Wherever a method is named below, the value is a machine-learned estimate of what it would give, not a calculation or measurement. Some random noise has been added.

Within the surrogate HSE06 approximation, the pair binding strength (energy by which the neutral pair lies below its separate neutral constituents) for an interstitial Co atom and interstitial Cr in adjacent positions in the SiGe, ordered as zinc blende (the real alloy is random) lattice takes the value 1.06 eV.
We report the surrogate HSE06 interstitial detachment energy (cost of moving the added interstitial far from the cluster, all species neutral) for the defect in germanium made by adding the Al interstitial to a complex of one vacancy and two N on adjoining lattice sites as about 4.9 eV.
The value we adopt for the surrogate HSE06 defect-defect binding energy of a complex of a single W atom replacing Ge and an extra Ag atom between lattice sites at nearest-neighbour separation in SiGe, ordered as zinc blende (the real alloy is random) (remark: all defects neutral) is 1.26 eV.
The predicted binding energy (drop in energy from two distant neutral defects to one neutral pair) for C at a site normally held by Si directly beside Mn occupying one Ge site in SiGe (F-43m), using surrogate HSE06, is about 0.6 eV.
We report the surrogate HSE06 defect-pair binding energy for an interstitial F atom and one Mn atom in an interstitial position in adjacent positions in the SiGe, ordered as zinc blende (the real alloy is random) lattice (remark: all defects neutral) as 0.2 eV.
Estimated total binding energy (fully separated minus clustered, neutral charge states throughout) for the InBi2V complex in germanium (surrogate HSE06): 4.1 eV.
Estimated binding energy for SiGe, ordered as zinc blende (the real alloy is random) with a single Sn atom replacing Si sitting right next to Ca occupying one Si site (remark: all defects neutral) (surrogate HSE06): 0.14 eV.
Within the surrogate HSE06 approximation, the binding energy (energy released when two neutral defects form a neutral pair) for the 1NN complex of a single N atom replacing Si with Zr substituting for Si in SiGe takes the value about 0.24 eV.
In this work, the defect-pair binding energy (all species neutral, positive for attraction) for an interstitial Mn atom next to Ru occupying one Si site in SiGe (F-43m) at the surrogate HSE06 level is about 1.5 eV.
Q: What is the surrogate HSE06 pair stabilization energy (energy saved by combining two neutral defects into a neutral complex) for a single Zn atom replacing Si next to a single Bi atom replacing Si in SiGe, ordered as zinc blende (the real alloy is random)? A: about 1.41 eV.
We consider a complex of Ru at a site normally held by Si and S on the Si sublattice at nearest-neighbour separation in SiGe (remark: all defects neutral), for which the surrogate HSE06 defect-pair binding energy is 1.37 eV.
Note that the surrogate HSE06 pair binding energy for one vanadium atom in an interstitial position in the first coordination shell of a single Sn atom replacing Ge in Ge (remark: all defects neutral) is 0.23 eV.
Result for an extra Ta atom between lattice sites and substitutional Pt on the Si site in adjacent positions in the silicon lattice, surrogate HSE06 level, binding energy (neutral pair relative to its separate neutral parts, positive if bound): 1.88 eV.
